A fitted model's guesses (not calculations):

ML-r2SCAN+rVV10 and r2SCAN run on HgS2 (No. 15) finished: polaron mass for electrons = 0.402 m0